# Values estimated by a neural network for possibly hypothetical materials

[ML-r2SCAN meta-GGA] Mg2AlPO6 in R-3: elastic stiffness constant C44 = 133.6 GPa
[ML-r2SCAN meta-GGA] cubic CaHf₃In₂C₄ (calcium hafnium indium carbide) in F4̄3m, #216: elastic stiffness constant C44 = 54.1 GPa
[ML-r2SCAN meta-GGA] tetragonal Ag₂SeO₄ in I4̄2m, #121: elastic stiffness constant C44 = 4.5 GPa
[ML-r2SCAN meta-GGA] tetragonal LaPtAuSi₂ (lanthanum platinum gold silicide) in P4/nmm, #129: elastic stiffness constant C44 = 78.8 GPa
[ML-r2SCAN meta-GGA] rhombohedral intermetallic Ca₂SrIn₂Pt₇ in R3̄m, #166: elastic stiffness constant C44 = 43.2 GPa
[ML-r2SCAN meta-GGA] monoclinic SmNbB₃ (samarium niobium boride) in P2₁/m, #11: elastic stiffness constant C44 = 156.6 GPa
[ML-r2SCAN meta-GGA] tetragonal intermetallic Y₃Ir₂ in P4/mmm, #123: elastic stiffness constant C44 = 35.1 GPa
[ML-r2SCAN+rVV10] orthorhombic V₆As₇Se in Cmmm, #65: elastic stiffness constant C44 = 79.5 GPa
[ML-r2SCAN meta-GGA] hexagonal Ta₂SiC in P6₃/mmc, #194: elastic stiffness constant C44 = 191.3 GPa
[ML-r2SCAN+rVV10] NaCa4Bi6Sb4 in Cmmm: elastic stiffness constant C44 = 14.0 GPa
[ML-r2SCAN meta-GGA] orthorhombic NaAgO (sodium silver oxide) in Pnma, #62: elastic stiffness constant C44 = 18.9 GPa
[ML-r2SCAN meta-GGA] Ni3ZnGa3 in R-3m: elastic stiffness constant C44 = 46.2 GPa
[ML-r2SCAN+rVV10] triclinic C₅H₁₀N₁₀O₂ in P1̄, #2: elastic stiffness constant C44 = 10.7 GPa
[ML-r2SCAN meta-GGA] rhombohedral PuGe₂C in R3̄m, #166: elastic stiffness constant C44 = 44.8 GPa
[ML-r2SCAN meta-GGA] tetragonal ScZrTi₂Sb₂ (scandium zirconium titanium antimonide) in I4mm, #107: elastic stiffness constant C44 = 53.7 GPa
[ML-r2SCAN meta-GGA] monoclinic Ca₂Zn(BO₃)₂ in C2/m, #12: elastic stiffness constant C44 = 32.4 GPa
[ML-r2SCAN meta-GGA] monoclinic Rb₂SrVB₅O₁₂ in P2₁, #4: elastic stiffness constant C44 = 19.0 GPa
[ML-r2SCAN+rVV10] Sc16CuBi8Au3 in R3: elastic stiffness constant C44 = 38.4 GPa
[ML-r2SCAN+rVV10] triclinic SrTaSi₂Ir₄O₁₅ in P1, #1: elastic stiffness constant C44 = 73.7 GPa
[ML-r2SCAN meta-GGA] rhombohedral intermetallic Eu₃₅Hf₂Al₇Rh₃ in R3m, #160: elastic stiffness constant C44 = 13.7 GPa
[ML-r2SCAN meta-GGA] tetragonal intermetallic Mo₃₀OsW₂ in P4̄m2, #115: elastic stiffness constant C44 = 115.6 GPa
[ML-r2SCAN meta-GGA] tetragonal Ti₃Al₂Ge₂B₃ in P4/mbm, #127: elastic stiffness constant C44 = 126.7 GPa
[ML-r2SCAN meta-GGA] rhombohedral intermetallic Os₃Ni₄ in R3̄, #148: elastic stiffness constant C44 = 130.2 GPa
[ML-r2SCAN meta-GGA] rhombohedral LaPdNAl in R3m, #160: elastic stiffness constant C44 = 44.7 GPa